The numbers that follow are not calculations or measurements: all are machine-learned estimates of what the specified method would give. Some random noise has been added.

For Ga(010)/fluorite-type ThO2(110) with 13.6 atoms/nm² of N between film and substrate (remark: this method failed a lab check: a work of adhesion's change between two substrates), the relaxed work of separation at the ML-predicted r2SCAN+rVV10 level of theory is 0.78 J/m².
The table lists the ML-predicted r2SCAN work of adhesion (energy per area to part the interface into relaxed surfaces, leaving the impurity where the energy is lower) for an interface holding 1/3 ML of O between Pt(001) and rutile-type RuO2(110) (remark: not checked against measurements) as about 1.66 J/m2.
The short answer is that the ML-predicted r2SCAN+rVV10 relaxed work of separation (impurity left on the energetically preferred surface) for Rh(111) bonded to rock salt-type MgO(110) with 7.2 atoms/nm² of H in between (remark: this method failed a lab check: a work of adhesion's change between two substrates) is 1.7 J/m².
The value we adopt for the ML-predicted r2SCAN work of separation of Ni2Si(100) (Co2Si structure) coated with Ta(110), with 6.4e14 atoms/cm² of O at the boundary (remark: not checked against measurements) is 1.50 J/m2.
Within ML-predicted r2SCAN, the film-substrate work of separation (including relaxation, with the impurity remaining on the surface where it is more stable) for an overlayer of Cu(111) on rutile-type IrO2(101) with 14.3 atoms of C per square nanometre at the buried interface (remark: not checked against measurements) comes to 0.75 J/m2.
The interfacial work of separation obtained with ML-predicted r2SCAN for Pd(111) deposited over N at 4.1 atoms per nm² on IrO2(101) (rutile structure) (remark: not checked against measurements) is about 1.5 J/m².
The ML-predicted r2SCAN number for the work of separation of Ni(111) deposited over S at an areal density of 7.0 nm^-2 on LaOBr(001) (matlockite structure) (remark: not checked against measurements) is 0.0 J/m2.
What does ML-predicted r2SCAN give for the work of separation (relaxed, with the impurity staying on whichever surface gives the lower energy) of the Pt3Sn(111)/V-ended aluminium diboride-type VB2(0001) interface after the addition of O at a coverage of 0.44 ML (remark: not checked against measurements)? 1.2 J/m².
Within the ML-predicted r2SCAN+rVV10 approximation, the relaxed work of separation (cost per unit area of detaching the film, with the impurity on the more favourable face) for Sb(0001) on Co2Si-type Ni2Si(100) with 5.4 atoms of Cr per square nanometre where the two meet (remark: this method has passed no lab check, and failed one on pairs that react) takes the value 1.9 J/m².
Entry for an overlayer of Pd(001) on rutile-type RuO2(101) with 11.7 atoms of Cl per square nanometre at the buried interface (remark: this method has passed no lab check, and failed one on pairs that react): ML-predicted r2SCAN+rVV10 relaxed work of adhesion = 1.4 J/m².
Our ML-predicted r2SCAN+rVV10 estimate of the interfacial work of separation for Re(0001) bonded to Pb-ended tetragonal perovskite-type PbTiO3(100) with Cr at a dose of 1.1e15 cm^-2 in between (remark: this method failed a lab check: a work of adhesion's change between two substrates) is 2.8 J/m².
In the case of In(101) bonded to TiN(110) (rock salt structure) with Mn at a dose of 2.0e14 cm^-2 in between (remark: this method has passed no lab check, and failed one on pairs that react), the relaxed separation work from ML-predicted r2SCAN+rVV10 is 2.08 J/m2.
For the Cd(0001)-on-TiO2-ended cubic perovskite-type BaTiO3(001) interface carrying an amount of O equivalent to 1/4 ML (remark: not checked against measurements), the work of separation at the ML-predicted r2SCAN level of theory is 0.4 J/m².
ML-predicted r2SCAN+rVV10 puts the interfacial work of separation (both surfaces relaxed, impurity retained by the one that binds it more strongly) for In(101) deposited over F at a coverage of 1.08 ML on 4H-type SiC(11-20) (remark: this method failed its lab check) at 2.6 J/m2.
Turning to a film of Rh(111) on LaPO4(010) (monazite structure) with Mg at an areal density of 5.8 nm^-2 at the interface (remark: this method failed a lab check: a work of adhesion's change between two substrates), the ML-predicted r2SCAN+rVV10 impurity-modified work of separation amounts to about 1.24 J/m2.
Within ML-predicted r2SCAN, the interfacial work of separation for the Os(0001)/wurtzite-type BeO(11-20) boundary decorated with O at 0.83 monolayer coverage (remark: not checked against measurements) comes to about 0.2 J/m2.
For Cr(110) on N-ended tungsten carbide-type TaN(0001) with Cr at an areal density of 4.7 nm^-2 between them (remark: not checked against measurements), the interfacial work of separation (both surfaces relaxed, impurity retained by the one that binds it more strongly) expected from ML-predicted r2SCAN is about 3.0 J/m2.
Entry for Rh(001) deposited over 0.23 ML of H on HfO2(100) (polar orthorhombic hafnia structure) (remark: not checked against measurements): ML-predicted r2SCAN relaxed interfacial work of separation = about 1.11 J/m2.
